Estimates for ideal, clean interfaces

Q: What does surrogate r2SCAN+rVV10 give for the hexagonal pentatitanium trisilicide (10-10)/tetragonal InGaSb2(100) [zincblende (110)] interface (remark: this method failed a lab check: work of separation)?
A: The work of separation is 2.3 J/m².

Q: What does surrogate r2SCAN+rVV10 give for the cubic lead selenide (111)/trigonal magnesium bromide (0001) interface?
A: The work of separation is 0.15 J/m².

Q: What does surrogate r2SCAN+rVV10 give for the MAX-phase V2GaC(0001)/cubic hafnium oxide (110) interface (remark: this method failed a lab check: work of separation)?
A: The work of separation is 2.56 J/m².

Q: What does surrogate r2SCAN+rVV10 give for the hexagonal boron nitride (0001)/cubic barium zirconate (100) interface?
A: The work of separation is 0.52 J/m².